Surrogate-model predictions

ML-r2SCAN+rVV10 run on I4/mmm MoSi2(001) on Fm-3m PrH2(110) finished: work of separation = 2.05 J/m2
ML-r2SCAN+rVV10 run on PdCu3(111) [Pm-3m]/BaI2(001) [Pnma] (remark: this method failed a lab check: work of separation) finished: work of separation = 0.78 J/m2
ML-r2SCAN+rVV10 run on Ca(001) bonded to anti-CdI2-structured Ta2C(01−12) (remark: this method has passed no lab check, and failed one on pairs that react) finished: work of separation = 2.14 J/m2
ML-r2SCAN+rVV10 run on CsPbCl3(100) [Pm-3m]/CaPtO3(011) [Cmcm] finished: work of separation = 1.08 J/m2